Q: What does ML-r2SCAN+rVV10 give for CrCuRbSSe2 (space group P2_1/m)?
A: The E_form (SOC) is -0.88 eV per atom.